gallium arsenide (110) [F-43m] contacted by tantalum tetratelluride (100) [P4/mcc] was studied in ML-r2SCAN+rVV10 with HSE06 band edges (remark: this method failed a lab check), where its Schottky barrier height for electrons equals 0.9 eV.
Within an ML model of a dielectric-dependent hybrid+SOC, the junction between β-AlScO3 and β-Al1.5In0.25Ga0.25O3 (substrate: β-Ga2O3(010)) (remark: this method failed a lab check) is found to have a barrier height for holes going from β-AlScO3 to β-Al1.5In0.25Ga0.25O3 of 0.3 eV.
non-crystalline Sr0.85Si0.15O0.649N0.334 was studied in ML-HSE (remark: a learned potential made the glass), where its predicted bandgap energy with band tails included equals 2.5 eV.
Within ML-r2SCAN with HSE06 band edges, a chromium monosilicide contact on zinc oxide (0001) (remark: this method failed a lab check) is found to have a Schottky barrier height for electrons of -0.4 eV.
A dilute solid solution of manganese in bcc barium metal was studied in ML-r²SCAN, where its E_sol relative to the pure solute element equals 1.0 eV.
Cs6HfCdPd2S6 (P-1) was studied in ML-r2SCAN+rVV10, where its effective hole mass equals 5 m0.
NaLuZn2F8 (I422) was studied in ML-r²SCAN, where its predicted bandgap equals 5.3 eV.
Within ML-HSE06+D3, Sn2SbTeSe3S (P-1) is found to have a predicted bandgap of 0.0 eV.
Mg3Zn2Ag (P4/mmm) was studied in ML-r²SCAN, where its free-carrier plasma frequency equals 8.0 eV.
Hf3Zr3ScAl6Zn4 (P-4m2) was studied in ML-r²SCAN, where its shear modulus equals 70 GPa.
Within ML-r²SCAN, the (211) surface of Pd2Pt6Al (P42/mnm) is found to have an E_vac − E_F of 5.3 eV.
A (1 0 0) slab of MgO2 (magnesium peroxide) (Pa-3) (from the bulk band edges) was studied in ML-r2SCAN+rVV10, where its E_vac − E_VBM equals 6.2 eV.
Re3Ir11Al16 (Cmmm) was studied in ML-r²SCAN, where its predicted bandgap equals 0.0 eV.
Sn and La on each other's sites in LaCuSn (P63/mmc) (charge: 0) was studied in ML-r²SCAN, where its formation energy of a pair of neighbouring anti-site defects equals 4.3 eV.
aluminum nitride (11-20) [P63mc] contacted by molybdenum diboride (10-14) [R-3m] was studied in ML-r2SCAN+rVV10 with HSE06 band edges (remark: this method failed a lab check), where its Schottky barrier height for electrons equals 2.5 eV.
Within ML-r2SCAN+rVV10, nickel(001) deposited on Si-terminated FeSi-type cobalt monosilicide (111) (remark: this method failed a lab check) is found to have a W_sep of 4.2 J m⁻².
Within ML-r²SCAN, amorphous hafnium oxide with a LaZn overlayer (remark: a learned potential made the glass; this method failed a lab check) is found to have a metal gate effective work function of 3.3 eV.
Ca(111) on YSi(111) (CrB structure) was studied in ML-r2SCAN+rVV10 (remark: this method failed a lab check), where its W_sep equals 1.5 J m⁻².
Mg6OC2F3 (C2/m) was studied in ML-r²SCAN, where its bulk modulus equals 99 GPa.
Within ML-r2SCAN+rVV10 with HSE06 band edges, I4/mcm Zr2Ni(101) on C2/c Ba2ZnO3(010) (remark: this method failed a lab check) is found to have a Schottky barrier height for electrons of 1.0 eV.
Within ML-r²SCAN, K2TiF6 (potassium fluorotitanate) (P-3m1) is found to have a bulk modulus of 34 GPa.
NiSe (nickel(II) selenide) (P63/mmc) was studied in ML-r2SCAN, quasi-harmonic to first order, where its average linear CTE at 300 K (r2SCAN) equals 14 10⁻⁶/K.
Within ML-r2SCAN+rVV10, non-crystalline As7Sb66Te15S12 (at.%) (remark: a learned potential made the glass) is found to have a Young's modulus of elasticity of 28 GPa.
Within ML-r2SCAN+rVV10 with HSE06 band edges, digallium pentatelluride (100) [I4/m] deposited on boron phosphide (111)B [F-43m] is found to have a barrier height for holes going from Ga2Te5 to BP of 0.0 eV.